Surrogate-model predictions for materials that may not exist.

Formula  Space group  Method  Solar absorptance at zero transmittance [%]
Ag2Al3Ca18Pd10Y3  P-62m  ML-r2SCAN meta-GGA  36
MgPd4Sc2Sn  R-3m  ML-r2SCAN meta-GGA  40
Ag15Au4Sc14Zn7  P4/mbm  ML-r2SCAN meta-GGA  38
Cu4Mg20Sr15Zn6  P4/nmm  ML-r2SCAN meta-GGA  27
NiO4  P4/mmm  ML-r2SCAN+rVV10  64
Hf4IrOsV3W  Pmm2  ML-r2SCAN meta-GGA  40
Hf2Ta3V  R-3m  ML-r2SCAN meta-GGA  38
Ga13Nb5  Cmmm  ML-r2SCAN meta-GGA  49
AgGe10Hf2La4Zn4  P-4m2  ML-r2SCAN meta-GGA  42
AgPdRu6  R-3m  ML-r2SCAN meta-GGA  23
Pd5Zr  C2/m  ML-r2SCAN meta-GGA  41
Ca2La2Hf3Sn4Pt6  C2/m  ML-r2SCAN meta-GGA  52
AsInLaMg  P4mm  ML-r2SCAN meta-GGA  50
P2S3Sc6Zn  C2/m  ML-r2SCAN meta-GGA  53
MnMo2Pt3  P4/mmm  ML-r2SCAN meta-GGA  35
Zr3InS  Cmcm  ML-r2SCAN meta-GGA  46
Sr2RhGe2  C2/m  ML-r2SCAN meta-GGA  52
Au11La  I41/amd  ML-r2SCAN meta-GGA  32
SrIrGa2  Cmcm  ML-r2SCAN meta-GGA  40
Cu8N4Zn  I4/m  ML-r2SCAN meta-GGA  63
AsNi3Sb  P-6m2  ML-r2SCAN meta-GGA  38
Al4Ba5Sb  P4/mmm  ML-r2SCAN meta-GGA  47
CdPd16Si15  Cm  ML-r2SCAN meta-GGA  45
F2SbSc3  P-3m1  ML-r2SCAN+rVV10  53